| formula | space group | system | method | ionization energy [eV] |
|---|---|---|---|---|
| (010) CrIn<sub>4</sub>Na<sub>3</sub>O<sub>9</sub> surface | C2/c | - | ML-r2SCAN+rVV10 | 4.41 |
| (01-11) Th<sub>2</sub>N<sub>2</sub>Se surface | P-3m1 | - | ML-r2SCAN+rVV10 | 4.51 |
| (110) zinc blende CaS surface | - | - | ML-r2SCAN+rVV10 | 5.33 |
| (10-11) LuCl<sub>3</sub> surface | R-3c | - | ML-r2SCAN | 8.14 |
| Zn4GeAs2S3 | I-4m2 | (114) surface | ML-r2SCAN | 5.53 |
| (001) VHf<sub>2</sub>N<sub>4</sub> surface | C2/m | - | ML-r2SCAN | 4.67 |
| (510) Al<sub>5</sub>NP<sub>4</sub> surface | Cmc2<sub>1</sub> | - | ML-r2SCAN+rVV10 | 5.81 |
| (101) Cd<sub>5</sub>Zn<sub>5</sub>Ca<sub>2</sub>O<sub>12</sub> surface | Pmma | - | ML-r2SCAN+rVV10 | 4.98 |
| (0001)-oriented AlGaSe₄Sr surface | No. 167 | - | ML-r2SCAN | 5.49 |
| (010) CuBr surface | Cmcm | - | ML-r2SCAN+rVV10 | 5.02 |
| (12-31) Y<sub>6</sub>Ca<sub>2</sub>RaO<sub>12</sub> surface | P-6 | - | ML-r2SCAN | 4.79 |
| (111) MgTe<sub>2</sub> surface | Pa-3 | - | ML-r2SCAN+rVV10 | 5.38 |